Estimates, from a fitted model

# ML-estimated E_g [eV]; ML-estimated Debye characteristic temperature [K]
Si0.01P0.99, 0.90 312
RbY(CrSe4)2, 0.87 185
Sr3Cr0.92P0.08N3H0.22, 0.82 328
GeLaRbSe4, 2.48 170
RbPrSiS4, 3.58 225
K4P4H7Si2O18 (P21/c, No. 14), 7.21 409
Sr3B2N4, 3.49 349
Al0.28In0.04Ga0.68N0.95O0.05, 3.63 648
C0.96N0.04, 2.09 1011
Ag0.0236Cu0.5664Ga0.575Ge0.42S2 (I-42d, No. 122), 2.44 323
CdSe0.85S0.15, 1.75 187
MnCd(GeN2)2, 2.17 470
Mg12Si17(B4O29)2, 8.10 741
InCuTe0.6P2Se5.4, 1.42 169
Ca0.98La0.02C2, 2.94 325
B0.25P0.75 (R-3m, No. 166), 1.25 528
CaNb2V2O11 (Cm, No. 8), 2.21 436
Pr2CuS4, 1.76 284
Ba2La4H6O11, 5.15 312
CuSnGeO4, 2.19 326
Bi2Cd0.7Mn0.3O5, 1.75 268
K2AgCl3, 4.66 206
Zn2CdP2, 1.07 287
P-3m1 P2Pd2.82Pt0.18O8, 2.28 292